Approximate values from a learned model (not simulated directly).

We ran ML-r2SCAN meta-GGA on the (100) facet of HoYHg (Pnma, #62) and found that its electron work function is 2.77 eV.

We ran ML-RPBE on the (111) surface of SbC3O3S (P2/c) and found that its H adsorption energy (RPBE) is 0.22 eV.

When Ba₂CdSnO₆ (Fm3̄m, #225) is calculated with ML-r2SCAN meta-GGA, the estimated band gap Eg is 0.00 eV.

We ran ML-r2SCAN with HSE06's shift on melt-quenched amorphous La₀.₅₆Sr₀.₄₄O₀.₇₀₈N₀.₃₈₁ (remark: a learned potential made the glass; this method failed a lab check) and found that its estimated Tauc gap is 2.58 eV.

We ran ML-PBEsol + spin-orbit coupling on TiLuC₂ (R3̄m, #166) and found that its electrical resistivity at 300 K is 13.2 uOhm cm.

When cubic CdTe(110) on top of rhombohedral NaHoS₂(0001), fit 3 is calculated with ML-r2SCAN+rVV10 with HSE06 band edges (remark: 4f levels left out), the Ev(CdTe) - Ev(NaHoS₂) is -0.84 eV.

When SrCaPt2Sn4 (P2/m) is calculated with ML-r2SCAN meta-GGA (remark: without LO-TO splitting), the maximum zone-center phonon frequency (no LO-TO splitting) is 189 cm^-1.

We ran ML-r2SCAN meta-GGA on Sc₂Co₃Er₂ (Pbam, #55) and found that its plasma frequency is 1.69 eV.

When Sn3Ir on amorphous ZrO2 is calculated with ML-r2SCAN meta-GGA (remark: a learned potential made the glass), the work of separation W_sep without relaxation is 0.41 J/m².

We ran ML-r2SCAN meta-GGA on Ba₄CaMn₃Cu₃S₁₁ (P3c1, #158) and found that its shear modulus is 23.8 GPa.

We ran ML-r2SCAN+rVV10 with HSE06 band edges on orthorhombic NbB(010) deposited on rhombohedral Bi₂Se₃(0001) (remark: this method failed a lab check) and found that its barrier height ΦBn is -0.59 eV.

We ran ML-r2SCAN meta-GGA on VTl₂Te₂ (P1̄, #2) and found that its formation energy per atom is -0.38 eV/atom.

When a-Ga₂₆Ge₉W₅₁Ag₁₄ is calculated with ML-r2SCAN+rVV10 (remark: a learned potential made the glass), the ΔE_form is 0.33 eV/atom.

When the (0001) facet of KYPt₄ (P6/mmm, #191) is calculated with ML-r2SCAN meta-GGA, the electron work function is 1.55 eV.

We ran an ML model of a dielectric-dependent hybrid + spin-orbit coupling on the YInO₃/LaLuO₃ heterojunction (substrate: SrTiO₃(001)) (remark: this method failed a lab check) and found that its Ev(YInO₃) - Ev(LaLuO₃) is -0.26 eV.

When cubic NbIr₃(100) deposited on orthorhombic GeSe(001), fit 4 is calculated with ML-r2SCAN+rVV10 with HSE06 band edges (remark: this method failed a lab check), the barrier height ΦBn is 0.80 eV.

When Tl(NO3)3·5H2O (C2/c) is calculated with ML-r2SCAN+rVV10, the hole effective mass mh* is 24.6 mₑ.

When Alᵢ in Ag₂In₂Se₃S (C2, #5) is calculated with an ML model of the study of a defect (r2SCAN+rVV10, against HSE06's band edges) (remark: further charges may be stable), the defect formation energy E_f (EF at midgap, most favorable chemical potentials) is 2.89 eV.

When the (311) facet of HfZrCoIr (F4̄3m, #216) is calculated with ML-r2SCAN meta-GGA, the surface energy per unit area is 2.24 J/m².

When v_Ag in KAgPuS₃ (Cmcm, #63) is calculated with ML-r2SCAN+rVV10 with HSE06 band edges (remark: further charges may be stable), the acceptor ionization energy (0/-) is 0.28 eV.

We ran ML-r2SCAN+rVV10 on the (110) facet of CoSiN₂ (Pna2₁, #33) and found that its surface energy per unit area is 2.42 J/m².

We ran ML-r2SCAN meta-GGA on the (101) facet of Ba₃Sc₂HfO₈ (P4/mmm, #123) and found that its ionization energy is 4.36 eV.

When Sr2RuAgN (P4/mmm) is calculated with ML-DFT-LDA, the shear modulus is 39.7 GPa.

When Hf9Os4B (P63/mmc) is calculated with ML-r2SCAN meta-GGA, the electrical resistivity at 300 K is 203 uOhm cm.